Estimates, from a fitted model

Columns: ML-estimated fundamental gap [electronvolts]; ML-estimated average volume per atom [Å³ per atom]; ML-estimated formation energy [eV/at.]
Cd0.6Ca0.4YAgS3 | 2.39 21.9 -1.48
Tl4Au6Se0.1S4.9 | 1.68 24.0 -0.20
Tl2Hg3Se3.94Sb0.06 (C2/c) | 1.56 27.5 -0.27
NaYS1.84O0.16 | 3.93 21.8 -2.18
Fe1.63Cu0.37O3 | 1.53 10.26 -1.57
ScBi(SO3)3 | 3.88 14.34 -1.79
Te2Tl | 0.55 33.4 -0.16
Ge0.912Sn0.038Se | 1.16 23.6 -0.28
CaAs0.5P0.5 | 0.86 25.3 -1.19
Ca0.67Sm0.0088La0.2112TiO3 | 3.33 11.53 -3.48
Cs4SiP4Se12 (Pca21) | 2.24 32.2 -0.75
FeAgPO4 | 3.24 11.77 -1.85
GeTaO4 | 3.84 11.10 -2.54
nickel tin lead selenide (Ni1.96SnPb0.04Se4) | 0.57 20.1 -0.41
cerium dysprosium oxide (CeDyO3) | 2.83 14.96 -3.88
SnTe1.2Se0.8 | 0.54 29.3 -0.29